1. monolayer GaSe on Fe(110): ML-r²SCAN+rVV10 unrelaxed W$_{sep}$ 1.1 J m-2
2. 1L-SnS$_{2}$/VSe$_{2}$ interface: ML-r²SCAN+rVV10 unrelaxed W$_{sep}$ 0.2 J m-2